Values estimated by a neural network for known or invented materials (not first-principles results).

Calculations on Ba4P2Se (Fd-3m) with ML-r2SCAN+rVV10 yield a bulk modulus of 29 GPa.
With ML-r2SCAN, we obtain for the (010) facet of InOF (Cmmm, orthorhombic) an IP of 7.7 eV.
With ML-r2SCAN+rVV10, we obtain for a-Ga–Sn–O (20.2 at.% Ga, 16.5 at.% Sn and 63.3 at.% O) (remark: a learned potential made the glass) an elastic modulus of 130 GPa.
Calculations on K2MgSiS4 (Pmn21) with ML-HSE06 yield an electronic part of the relative permittivity (ε_el) of 3.5.
With an ML model of a dielectric-dependent hybrid with spin–orbit coupling, we obtain for CaZrO3/BaHf0.5Sn0.5O3 (substrate: AgNbO3(001)) (remark: this method failed a lab check) a conduction band offset (BaHf0.5Sn0.5O3 relative to CaZrO3) of 0.6 eV.
With ML-r2SCAN, we obtain for ordered Cs0.5Li0.5Ge (Fd-3m, cubic) an average linear thermal expansivity at room temperature of 28 ×10⁻⁶ K⁻¹.
With ML-r2SCAN, we obtain for the (0001) facet of LaTeF (P6_3/mmc, hexagonal) (from the bulk band edges) an IP of 4.4 eV.
With ML-r2SCAN+rVV10, we obtain for MgI2 (0001) grown on ScPO4 (100) (remark: this method failed a lab check) a work of interfacial separation of 0.2 J/m2.